# A fitted model's guesses for possibly hypothetical materials (not simulated directly)

Crystal; Method; Remark; Formation energy per atom [eV/atom]
non-crystalline Si0.61La0.19Y0.14Sr0.06O1.775; ML-r2SCAN; a learned potential made the glass; -3.24
non-crystalline SiTiOxNy (Si:Ti = 61:39, O:N = 71:29); ML-r2SCAN; a learned potential made the glass; -2.33
amorphous Si44Y28La28 oxide; ML-r2SCAN; a learned potential made the glass; -3.43
non-crystalline AlSiLaOxNy (Al:Si:La = 49:47:4, O:N = 83:17); ML-r2SCAN; a learned potential made the glass; -2.69
non-crystalline As18Ga12Se70; ML-r²SCAN+D3; a learned potential made the glass; -0.15
amorphous Ga19Ge9Sb7Se65; ML-r²SCAN+D3; a learned potential made the glass; -0.36
non-crystalline Al0.74Si0.15Sc0.11O1.575; ML-r2SCAN; a learned potential made the glass; -3.16
non-crystalline Ga9Ge11S35Te45; ML-r²SCAN+D3; a learned potential made the glass; -0.15
amorphous Si80Al20 oxide; ML-r2SCAN; a learned potential made the glass; -2.93
non-crystalline Si0.73Sr0.27O1.73; ML-r2SCAN; a learned potential made the glass; -3.03
amorphous Ti30Si24Se22Te24; ML-r²SCAN+D3; a learned potential made the glass; -0.68
amorphous Sc53La31Se16 oxide; ML-r2SCAN; a learned potential made the glass; -3.22
amorphous As20Ge5Se47Te28; ML-r²SCAN+D3; a learned potential made the glass; 0.01
non-crystalline Ga11Ge15Sb8Se66; ML-r²SCAN+D3; a learned potential made the glass; -0.28
non-crystalline Al0.78Ta0.22O1.72; ML-r2SCAN; a learned potential made the glass; -3.07
amorphous Si52Mg48 oxide; ML-r2SCAN; a learned potential made the glass; -2.92